Machine-learning estimates for real and hypothetical materials

When Fm-3m LiCl (100) grown on F-43m AlAs (110) is calculated with ML-r2SCAN+rVV10 (remark: this method failed a lab check), the work of separation is 0.3 J/m².

We ran ML-r2SCAN+U on Ca2FeSbO6 (space group #225) (remark: without LO-TO splitting) and found that its highest zone-center phonon is 796 cm-1.

When monolayer MoTe2 on ZrTe2 is calculated with ML-r2SCAN+rVV10 with HSE06 band edges (remark: this method failed a lab check), the electron barrier is 1.2 eV.

We ran ML-DFT-HSE06 on LaPa3N4 (lanthanum protactinium nitride) (space group #221) and found that its estimated band gap is 0.0 eV.